Estimates, from a fitted model

ML-estimated volume per atom [Å³/atom]
Sr2Si3Se5O18 | 13.44
SrGe3H7CO7 | 11.55
tetragonal Ti4MnTl2 (No. 140) | 18.04
NbCoSi (Pnma) | 13.45
Cs3Mn2Cl7 | 30.4
LiHfP | 15.39
K2WBr5O | 29.4
monoclinic AlSi6P2H5O6 (No. 14) | 15.07
La3AsI3F15 | 18.65
CsInI3 | 45.3
SmMnSe2CS6 | 23.8
Ag3BiGa2Se6 | 24.4
CaZn2Bi2 | 27.2
KLaC2O6 | 13.37
CaPr2CoO5 | 13.61
Sr2Sn3 | 31.7
Ba2NaInFe4S10 | 22.7
La10Ti5Cl4 | 28.4
EuC2(STa)2 (C2/c) | 16.04
cubic Ca0.2Sr0.8 (No. 225) | 52.9
orthorhombic Sr2GdCoNi2O7 (No. 46) | 12.59
CaPrSbO6 | 13.75
Ti5SiC2 | 13.25
SAgMoO7 | 13.72